Estimated by a model fitted to DFT

crystal; space group; system; method; remark; result
2H-MoS2; P63/mmc; Ga on Mo's site next to W on Mo's site; estimated hybrid DFT (HSE06); -; binding energy E_b (neutral pair from neutral constituents, isolated defects minus complex) -0.08 eV
β-gallium oxide; -; defect pair of Sc replacing Ga and the H interstitial (Sc(Ga)–Hᵢ); surrogate hybrid DFT (HSE06); -; binding energy E_b (neutral pair from neutral constituents, isolated defects minus complex) 0.09 eV
HfZrO4; Pc; In on Hf's site next to Si on Hf's site, an ordered alloy; ML-hybrid DFT (HSE06); -; binding energy E_b (In(Hf)⁻¹ + Si(Hf)⁰ -> (In(Hf)-Si(Hf))⁻¹, isolated defects minus complex) 0.35 eV
tetragonal HfSiO₄ (hafnium silicate); I4₁/amd, tetragonal; defect pair of B replacing Si and Mg replacing Si (BSi–MgSi); ML-estimated hybrid DFT (HSE06); -; binding energy E_b (neutral pair from neutral constituents, isolated defects minus complex) 1.36 eV
Ge (germanium); -; defect pair of Mg at a substitutional site and N at a substitutional site (MgGe–NGe); ML-predicted hybrid DFT (HSE06); -; binding energy E_b (Mg(Ge)⁻² + N(Ge)⁺¹ -> (Mg(Ge)-N(Ge))⁻¹, isolated defects minus complex) 1.89 eV
GaN (gallium nitride); -; defect pair of Y replacing Ga and the Cr interstitial (Y(Ga)–Crᵢ); ML-hybrid DFT (HSE06); shallow levels aren't counted; (+1/0) level relative to the valence band maximum 2.74 eV
bixbyite indium oxide; Ia3̄, cubic; defect pair of Cu replacing In and an In vacancy (CuIn–VIn); ML-estimated hybrid DFT (HSE06); shallow levels aren't counted; (-1/-2) level relative to the valence band maximum 2.16 eV
GaAs (gallium arsenide); -; defect pair of a Ga self-interstitial and the Mn interstitial (Gaᵢ–Mnᵢ); surrogate hybrid DFT (HSE06); -; binding energy E_b (Gaᵢ⁺¹ + Mnᵢ⁺¹ -> (Gaᵢ-Mnᵢ)⁺², isolated defects minus complex) 0.37 eV
garnet YAG; Ia3̄d, cubic; Sn hopping between interstitial positions, net charge +4; surrogate hybrid DFT (HSE06); -; migration barrier 1.61 eV
ZnTe (zinc telluride); -; W hopping between interstitial positions, singly positive; ML-predicted DFT (r2SCAN); -; migration barrier 1.1 eV
monoclinic hafnium oxide; -; defect pair of Sn replacing Hf and the Cr interstitial (Sn(Hf)–Crᵢ); estimated hybrid DFT (HSE06); shallow levels aren't counted; (+1/0) level relative to the valence band maximum 3.69 eV
monoclinic zirconia; P2₁/c, monoclinic; Mn hopping between interstitial positions, net charge 0; estimated hybrid DFT (HSE06); -; migration barrier 2.5 eV
zinc-blende ZnS; F4̄3m, cubic; defect pair of Mo replacing Zn and the H interstitial (Mo(Zn)–Hᵢ); ML-estimated hybrid DFT (HSE06); -; binding energy E_b (Mo(Zn)⁰ + Hᵢ⁻¹ -> (Mo(Zn)-Hᵢ)⁻¹, isolated defects minus complex) 0.65 eV
zinc-blende boron nitride; F4̄3m, cubic; V(B)-mediated Li(B) diffusion, net charge -5; ML-hybrid DFT (HSE06); -; migration barrier 3.12 eV
alpha-quartz silica; P3₂21, trigonal; defect pair of F replacing O and Zn replacing Si (FO–ZnSi); ML-predicted hybrid DFT (HSE06); -; binding energy E_b (F(O)⁺¹ + Zn(Si)⁰ -> (F(O)-Zn(Si))⁺¹, isolated defects minus complex) 1.64 eV
ZnO (zinc oxide); -; Cr hopping between interstitial positions, singly positive; surrogate DFT (r2SCAN); -; migration barrier 0.64 eV
cuprite (cuprous oxide); -; boron substituting for copper paired with an interstitial iron atom; estimated hybrid DFT (HSE06); -; binding energy E_b (neutral pair from neutral constituents, isolated defects minus complex) 0.4 eV
bromellite (beryllium oxide); -; defect pair of C replacing O and Ge replacing Be (CO–GeBe); estimated hybrid DFT (HSE06); -; binding energy E_b (E_F at the VBM, isolated defects minus complex) -3.43 eV
ordered zinc-blende Si₀.₅Ge₀.₅; F4̄3m, cubic; Co hopping between interstitial positions, singly positive; ML-DFT (r2SCAN); -; migration barrier 0.56 eV
beta-silicon nitride; -; defect pair of Mg replacing Si and the Cr interstitial (Mg(Si)–Crᵢ); ML-estimated hybrid DFT (HSE06); -; binding energy E_b (neutral pair from neutral constituents, isolated defects minus complex) 6.12 eV
hexagonal lanthanum oxide; -; defect pair of Ga replacing La and the Fe interstitial (Ga(La)–Feᵢ); surrogate hybrid DFT (HSE06); -; binding energy E_b (neutral pair from neutral constituents, isolated defects minus complex) 0.76 eV
fluorite calcium fluoride; -; defect pair of Ba replacing Ca and a F self-interstitial (Ba(Ca)–Fᵢ); ML-estimated hybrid DFT (HSE06); -; binding energy E_b (Ba(Ca)⁺¹ + Fᵢ⁰ -> (Ba(Ca)-Fᵢ)⁺¹, isolated defects minus complex) 0.76 eV
MgO; Fm-3m; As on Mg's site next to Br on O's site; surrogate hybrid DFT (HSE06); -; binding energy E_b (E_F at midgap, isolated defects minus complex) 0.26 eV
rutile tin dioxide; -; defect pair of Ge replacing Sn and P replacing O (GeSn–PO); ML-predicted hybrid DFT (HSE06); shallow levels aren't counted; (+3/+1) level relative to the valence band maximum 1.75 eV
corundum alumina; R3̄c, rhombohedral; V(O)-mediated Si(O) diffusion, doubly negative; ML-predicted hybrid DFT (HSE06); -; migration barrier 5.02 eV
rhombohedral LaAlO3; R-3c; Re on Al's site next to a vacancy of La; surrogate hybrid DFT (HSE06); shallow levels aren't counted; (0/-1) level relative to the valence band maximum 2.79 eV
4H-silicon carbide; -; defect pair of Mg replacing C and Sb replacing Si (MgC–SbSi); ML-predicted hybrid DFT (HSE06); -; binding energy E_b (E_F at midgap, isolated defects minus complex) 1.09 eV
cubic scandium oxide; Ia3̄, cubic; defect pair of Cl replacing O and Ga replacing Sc (ClO–GaSc); estimated hybrid DFT (HSE06); shallow levels aren't counted; (-1/-3) level relative to the valence band maximum 5.69 eV
Cu (copper); -; V(Cu)-mediated Sb(Cu) diffusion; ML-DFT (r2SCAN); -; migration barrier 0.82 eV
diamond (carbon); -; defect pair of P at a substitutional site and the Cu interstitial (P(C)–Cuᵢ); ML-hybrid DFT (HSE06); shallow levels aren't counted; (+1/0) level relative to the valence band maximum 2.77 eV
ordered zinc-blende In₀.₅Ga₀.₅As; P4̄m2, tetragonal; Y hopping between interstitial positions, singly positive; ML-estimated hybrid DFT (HSE06); -; migration barrier 1.08 eV
Si (silicon); -; V(Si)-mediated Re(Si) diffusion, singly negative; ML-predicted hybrid DFT (HSE06); -; migration barrier 2.16 eV